YAu4Sn2 (R-3m, #166) by ML-r²SCAN => bulk modulus B 93 GPa
La0.5Y0.5Al0.75Sc0.25O3/CaSnO3 heterojunction, pseudomorphic on PrScO3(001) by an ML model of a dielectric-dependent hybrid with spin–orbit coupling (remark: this method failed a lab check) => ΔE_c (CaSnO3 relative to La0.5Y0.5Al0.75Sc0.25O3) -2.57 eV
BaW2O7 (P-1) by ML-r²SCAN => static dielectric constant ε_0 22.5
monoclinic TaAs2(10-1)/orthorhombic Na2PtO2(011) stack by ML-r²SCAN+rVV10 with HSE06 band edges (remark: this method failed a lab check) => electron injection barrier 2.46 eV
Pd(111)/NaCl(110) (rock salt type) interface by ML-r²SCAN+rVV10 (remark: this method failed a lab check) => work of separation 0.70 J m⁻²
CsAcTh2Te4 (R-3m, #166), Ac_i migration, path: the easiest by ML-r²SCAN on a learned potential's paths => activation barrier for hopping 0.80 eV
Ga2Fe12Sn(211) surface (Pmmn, #59) by ML-r²SCAN => CO adsorption energy (r2SCAN) -1.90 eV
LuPd4As2 (P42/mnm, #136), Pd_i migration, path: the easiest by ML-r²SCAN on a learned potential's paths => activation barrier for hopping 0.44 eV
interface between V3Ir and 3C-SiC(110) by ML-r²SCAN with HSE06 band edges (remark: this method failed a lab check) => electron injection barrier 0.46 eV
La3GaO6 (Cmc21, #36), neutral O vacancy (V_O), O-rich by ML-r²SCAN => E_f 4.94 eV
a-K0.87B0.13O0.63 by ML-r²SCAN+rVV10 (remark: a learned potential made the glass) => energy of formation ΔE_f -1.71 eV per atom
In3Ga3SnGe2Se3 (Cc) by ML-r²SCAN+rVV10 => average LTC at room temperature excluding isotope scattering, from r2SCAN Boltzmann transport calculations 4.2 W/m-K
amorphous Mo0.58Co0.18Zr0.04B0.2 alloy by ML-r²SCAN (remark: a learned potential made the glass) => energy of formation ΔE_f 0.07 eV per atom
BaCdW2O8 (I-4), (100) surface by ML-r²SCAN => surface energy per unit area 0.52 J m⁻²
SrHg7Zn8S16(10-1) surface (P1, #1) by ML-r²SCAN => surface energy per unit area 0.36 J m⁻²
Re3Sb on top of HfO2 by ML-r²SCAN (remark: a learned potential made the glass) => work of separation W_sep without relaxation 0.29 J m⁻²
ZrTi2N (C2/m) by ML-r²SCAN, from the Fermi surface => average plasma frequency ω_p 3.00 eV
FePd4Pt2Rh2 (Pm), (001) surface by ML-RPBE => RPBE adsorption energy of N 0.48 eV
tetragonal LaOF(001)/cubic Si(100) heterostructure, lattice match 2 by ML-r²SCAN+rVV10 with HSE06 band edges => ΔE_v (LaOF relative to Si) -3.29 eV
Fm-3m Al(111) on I-43d B4Ge3O12(110), fit 2 by ML-r²SCAN+rVV10 with HSE06 band edges (remark: this method failed a lab check) => electron injection barrier 1.77 eV
amorphous P27Ge34In33Se6 by ML-r²SCAN+rVV10 (remark: a learned potential made the glass) => gravimetric density 5.45 g/cm^3
Ge0.2Zr0.8O2 on Si by ML-r²SCAN with hybrid band edges (remark: a learned potential made the glass; this method failed a lab check) => conduction band offset (CBO, Zr0.8Ge0.2O2 relative to Si) 1.23 eV
interface between V3Pd and 4H-SiC(000-1) by ML-r²SCAN with HSE06 band edges (remark: this method failed a lab check) => electron injection barrier 1.23 eV
YbInC (Cmcm), neutral C vacancy, C-rich by ML-r²SCAN => E_f 1.15 eV